monoclinic FrMgInF6 (space group C2/m)
functional: ML-DFT (r2SCAN)
m_e*: 0.58 m_0

tetragonal CaZrRh2 (space group P4/mmm)
functional: ML-DFT (r2SCAN)
intraband plasma frequency: 4.33 eV

trigonal Rb3Ga11Sn3As22 (space group P3m1)
functional: ML-r2SCAN+rVV10
bulk modulus B_0: 46.7 GPa

Au(100)/monolayer WSe2 contact
functional: ML-r2SCAN+rVV10
ideal work of separation (unrelaxed): 0.70 J/m²

Fe2CuGe (space group P63/mcm), (10-11) surface
functional: ML-DFT (r2SCAN)
electron work function: 4.41 eV

hexagonal Mg6CoSn2 (space group P-62m)
functional: ML-DFT (r2SCAN)
ΔH_f: -0.06 eV/atom

Mn2Ga2Sn (space group C2/m)
functional: ML-DFT (r2SCAN)
ΔH_f: -0.04 eV/atom

cubic Zn2GaAsS2 (space group Ia-3d)
functional: ML-r2SCAN+rVV10
remark: without LO-TO splitting
highest phonon wavenumber at q = 0 (without LO–TO splitting): 352 cm^-1

Mn3GeP4 (space group Cm), (110) surface
functional: ML-DFT (r2SCAN)
electron work function: 4.92 eV

cubic Li4Si (space group P213)
functional: ML-DFT (r2SCAN)
m_e*: 0.59 m_0

monoclinic Fe3SrAl4 (space group P2/m)
functional: ML-DFT (r2SCAN)
shear modulus: 49 GPa

LaPtIn (space group P-62m)
functional: ML-DFT (r2SCAN)
α_V/3 at room temperature: 12.6 ppm/°C

tetragonal Y2Cu5SnB2 (space group P4/mbm)
functional: ML-DFT (r2SCAN)
ΔH_f: -0.27 eV/atom

melt-quenched amorphous Si0.74Sr0.26O1.44N0.2
functional: ML-hybrid DFT (HSE06)
remark: a learned potential made the glass
predicted band gap including tail states: 4.63 eV

cubic CdF2(111)/HfO2(011) [Pbca] junction
functional: ML-r2SCAN+rVV10 with HSE06 band edges
E_v(CdF2) - E_v(HfO2): -2.02 eV

amorphous Si47Al43Fe10 oxynitride with 26% N
functional: ML-r2SCAN+rVV10
remark: a learned potential made the glass
elastic modulus: 140 GPa